At the ML-HSE06 level, Ba5Ga3F19 in I4/m shows an electronic permittivity of 2.28.

According to ML-HSE06, orthorhombic MoVAlO7 in Pnma, No. 62 has an electronic permittivity of 3.42.

According to ML-r2SCAN, triclinic Bi25O38 in P1, No. 1 has an electronic permittivity by r2SCAN of 5.86.

According to ML-r2SCAN, tetragonal TaGa2NaN4 in I-42m, No. 121 has an electronic permittivity by r2SCAN of 5.59.

According to ML-r2SCAN and r2SCAN+rVV10, Ni2(m-dobdc) (C8H2Ni2O6) has an electronic permittivity of 3.12.

According to ML-r2SCAN and r2SCAN+rVV10, Ba4TiP4 in P42/nmc has an electronic permittivity of 8.1.

At the ML-r2SCAN level, orthorhombic La4O4Se3 in Amm2, No. 38 shows an electronic permittivity of 7.08.

According to ML-r2SCAN, MgWO4 in P2/c has an electronic permittivity of 4.12.

According to ML-r2SCAN, hexagonal CuLu3O5 in P-6m2, No. 187 has an electronic permittivity of 4.32.

According to ML-HSE06, tetragonal Hf2GeSiO8 in I-4m2, No. 119 has an electronic permittivity of 3.67.

At the ML-r2SCAN level, monoclinic Ta3Bi8Y4SbO28 in P2/m, No. 10 shows an electronic permittivity by r2SCAN of 5.41.

According to ML-r2SCAN, hexagonal K3Rh3B4O12 in P63mc, No. 186 has an electronic permittivity of 4.13.

According to ML-r2SCAN and r2SCAN+rVV10, orthorhombic Hf2O7Se in Pmn21, No. 31 has an electronic permittivity of 3.51.

At the ML-r2SCAN level, triclinic Mo5La3Cs3N14 in P-1, No. 2 shows an electronic permittivity of 5.61.

At the ML-r2SCAN level, rhombohedral Tl2NaAsO4 in R3, No. 146 shows an electronic permittivity by r2SCAN of 3.96.

At the ML-r2SCAN level, hexagonal InBiO3 in P63cm, No. 185 shows an electronic permittivity of 5.23.

According to ML-HSE06, orthorhombic Tl2CsF3 in Pmc21, No. 26 has an electronic permittivity of 3.30.

At the ML-r2SCAN and r2SCAN+rVV10 level, orthorhombic CdMgSe2 in Pmc21, No. 26 shows an electronic permittivity of 5.09.

At the ML-r2SCAN level, KTl5O3 in P2/m shows an electronic permittivity by r2SCAN of 8.3.

According to ML-r2SCAN, RbB5C in P31 has an electronic permittivity of 6.26.

According to ML-r2SCAN, rhombohedral BiAg3S2F14 in R3, No. 146 has an electronic permittivity by r2SCAN of 2.63.

At the ML-r2SCAN level, monoclinic Lu3WO9B in C2/c, No. 15 shows an electronic permittivity of 4.15.

At the ML-r2SCANh level, CdZn3Sn4As8 in P-1 shows an electronic permittivity of 12.5.

According to ML-r2SCAN, monoclinic CPo2O6 in P21/c, No. 14 has an electronic permittivity by r2SCAN of 4.75.